Properties predicted by machine learning for known or invented materials.

Calculations on TcPdGe2 (space group Pmc21) with ML-r²SCAN yield a Poisson's ratio (μ) of 0.310.
Calculations on SnRh2Al2 (space group P4/mbm) with ML-r²SCAN yield a Poisson's ratio (μ) of 0.334.
Calculations on rhombohedral U4TaNb21N27 (space group R-3m) with ML-r²SCAN yield a Poisson's ratio (μ) of 0.267.
Calculations on hexagonal Nb4AlB2S (space group P-6m2) with ML-r²SCAN yield a Poisson's ratio (μ) of 0.224.
Calculations on monoclinic Sc2TaWC4 (space group P2/m) with ML-r²SCAN yield a Poisson's ratio (μ) of 0.191.
Calculations on monoclinic SrMgGa (space group C2/m) with ML-r²SCAN yield a Poisson's ratio (μ) of 0.235.
With ML-r²SCAN, we obtain for orthorhombic Y2Mg3Ga4 (space group Cmce) a Poisson's ratio (μ) of 0.254.
Calculations on tetragonal Tb2SnGe2 (space group P4/mbm) with ML-r²SCAN yield a Poisson's ratio (μ) of 0.356.
Calculations on rhombohedral Sr3Ni2 (space group R-3) with ML-r²SCAN yield a Poisson's ratio (μ) of 0.274.
With ML-r²SCAN, we obtain for monoclinic KBi2P2Pd2 (space group P2/m) a Poisson's ratio (μ) of 0.337.
Calculations on orthorhombic Zr2Cu2Al3 (space group Cmcm) with ML-r²SCAN yield a Poisson's ratio (μ) of 0.244.
With ML-r²SCAN, we obtain for cubic Th7Pd (space group Fm-3m) a Poisson's ratio (μ) of 0.277.
Calculations on trigonal CaZr3Si4TeO18 (space group P-31c) with ML-r²SCAN yield a Poisson's ratio (μ) of 0.289.
With ML-r²SCAN, we obtain for tetragonal TiMoGe4 (space group I4/mcm) a Poisson's ratio (μ) of 0.201.
Calculations on YRh2Al5 (space group Immm) with ML-r²SCAN yield a Poisson's ratio (μ) of 0.336.
With ML-r²SCAN, we obtain for orthorhombic CuAg3Al (space group Cmcm) a Poisson's ratio (μ) of 0.379.